These calculated values have been blurred a little, so none is exact

{"formula": "α-quartz SiO2", "case": "copper interstitial beside boron replacing a silicon atom", "xc": "approximate HSE06", "remark": "the host may rearrange around B_Si–Cu_i(-2); the host may rearrange around Cu_i(-1)", "energy lowering upon pairing, B_Si(-1) + Cu_i(-1) → B_Si–Cu_i(-2) [eV]": -0.01}
{"formula": "alpha-GaN", "case": "F on N's site next to Mn on Ga's site", "xc": "approximate HSE06", "binding energy with the Fermi level at the conduction band's bottom [eV]": 0.74}
{"formula": "monoclinic HfO2", "case": "substitutional F on the O sublattice paired with S replacing an O atom", "xc": "approximate HSE06", "remark": "a level of F_O–S_O may be missing", "binding energy of the complex formed via F_O(0) + S_O(-1) → F_O–S_O(-1) [eV]": 0.77}
{"formula": "4H-SiC", "case": "complex of B occupying one Si site and substitutional As on the Si site at nearest-neighbour separation", "xc": "approximate HSE06", "binding energy (positive if they attract) (Fermi level at the valence band's top) [eV]": 0.41}
{"formula": "alpha-Al2O3", "sg": "R-3c", "case": "Si occupying one Al site in the first coordination shell of the V_Al defect", "xc": "approximate HSE06", "remark": "Si_Al–v_Al(-4) may not be converged; Si_Al–v_Al can rearrange into a lower defect; some electrons of Si_Al(-3) may be the host's own; v_Al can rearrange into a lower defect", "Fermi-level-dependent binding energy at the conduction band's bottom [eV]": -0.74}
{"formula": "bixbyite Sc2O3", "case": "N on O's site next to N on O's site", "xc": "approximate HSE06", "binding energy with pair and constituents neutral [eV]": 1.5}
{"formula": "zinc-blende GaAs", "case": "complex of Se replacing an As atom and Sn substituting for Ga", "xc": "approximate HSE06", "complex binding energy with E_F at the conduction band's bottom [eV]": 0.24}
{"formula": "baddeleyite (ZrO2)", "case": "complex of Al at a site normally held by Zr and Ta occupying one Zr site at nearest-neighbour separation", "xc": "approximate HSE06", "pair binding energy at total charge 0 [eV]": 0.31}
{"formula": "Si-I", "case": "nearest-neighbour configuration of the Zn_Si substitutional defect and Al substituting for Si", "xc": "approximate HSE06", "binding energy evaluated at mid-gap [eV]": 0.2}
{"formula": "bixbyite Y2O3", "case": "nearest-neighbor pair of a vacant Y site and Al on the Y site", "xc": "approximate HSE06", "binding energy (positive if they attract) (Fermi level at mid-gap) [eV]": 0.47}
{"formula": "2H-MoS2", "sg": "P63/mmc", "case": "N on the S site paired with a V_Mo vacancy", "xc": "approximate HSE06", "remark": "N_S–v_Mo can rearrange into a lower defect", "binding energy when E_F lies at the valence band's top [eV]": 0.47}
{"formula": "zinc-blende BN", "case": "O at a site normally held by N as a nearest neighbour of the O_N substitutional defect", "xc": "approximate HSE06", "fixed-charge binding energy for O_N(+1) + O_N(+1) → O_N–O_N(+2) [eV]": -0.7}
{"formula": "crystalline InGaZnO4, with Ga and Zn ordered in rows", "case": "substitutional nitrogen on the oxygen sublattice next to a vacant indium site", "xc": "approximate HSE06", "remark": "the host may rearrange around v_In(0)", "binding energy of the complex formed via N_O(0) + v_In(0) → N_O–v_In(0) [eV]": 3.26}
{"formula": "rutile SnO2", "case": "N_O-Nb_Sn pair", "xc": "approximate HSE06", "binding energy (positive if they attract) (between neutral defects) [eV]": 1.28}